Surrogate-model predictions

| Formula | Case | Method | Binding energy (positive if they attract) (C_i(+4) + Ni_i(0) → C_i–Ni_i(+4)) [eV] |
|---|---|---|---|
| polar orthorhombic HfO2 | extra Ni atom between lattice sites next to the C_i defect | ML-estimated HSE06 | 0.57 |